Rough figures, taken from calculations and perturbed at random

## β-Si3N4, complex of a missing N atom and a H atom at an interstitial site
approximate HSE06 results
remark: the host may rearrange around v_N–H_i(0)
binding energy for all-neutral constituents: 3.85 eV

## bixbyite Y2O3, V_O vacancy beside a Ca_Y substitution
approximate HSE06 results
binding energy, neutral complex from neutral partners: 4.24 eV

## m-HfO2, nearest-neighbor pair of an O interstitial and a S atom occupying an O site
approximate HSE06 results
remark: S_O–O_i(0) has rearranged away from the named sites
energy released by the reaction S_O(0) + O_i(0) → S_O–O_i(0): 2 eV

## Hf0.5Zr0.5O2 in hafnia's polar orthorhombic form, with Hf and Zr in alternate (001) planes, 1NN complex of one Ti atom in place of a host Hf atom with Mg at a site normally held by Hf
approximate HSE06 results
remark: the host may rearrange around Mg_Hf–Ti_Hf(+2); the host may rearrange around Mg_Hf(+1); a lower state of Mg_Hf(+1) may be missing; the host may rearrange around Ti_Hf(+2)
pair binding energy for a Fermi level at the host's own trapped hole's level: -0.14 eV

## bulk 2H-MoS2, C_S-Ti_Mo pair
approximate HSE06 results
binding energy at E_F = mid-gap: 0.06 eV

## hexagonal La2O3, complex of the oxygen vacancy and a vacant oxygen site
approximate HSE06 results
pair binding energy (v_O(-2) + v_O(-2) → v_O–v_O(-4)): 0.18 eV

## monoclinic ZrO2, nearest-neighbour configuration of substitutional Y on the Zr site and Nb occupying one Zr site
approximate HSE06 results
pair binding energy (Nb_Zr(-1) + Y_Zr(-1) → Nb_Zr–Y_Zr(-2)): -0.1 eV

## 2H-WS2, complex of substitutional Mo on the W sublattice and O substituting for S
approximate HSE06 results
equilibrium binding energy at mid-gap: -0.09 eV

## w-AlN, nearest-neighbor pair of an Al vacancy and a Zr_Al substitution
approximate HSE06 results
remark: v_Al can rearrange into a lower defect
reaction energy gain for Zr_Al(+1) + v_Al(+1) → Zr_Al–v_Al(+2): -0.17 eV

## diamond cubic Si, Ga on Si's site next to Pt on Si's site
approximate HSE06 results
binding energy in the neutral charge state: 1.06 eV

## zinc-blende InP (space group F-43m), Sn_In-V_In pair
approximate HSE06 results
remark: Sn_In–v_In can rearrange into a lower defect; v_In can rearrange into a lower defect
binding energy (positive if they attract) (Fermi level at mid-gap): 0.89 eV

## 4H-SiC, F on C's site next to Si on C's site
approximate HSE06 results
binding energy (positive if they attract) (F_C(0) + Si_C(0) → F_C–Si_C(0)): 1.11 eV